ML-r2SCAN+rVV10 gives monolayer ZrS3 on Sc(0001) a unrelaxed work of separation of 6.32 J/m².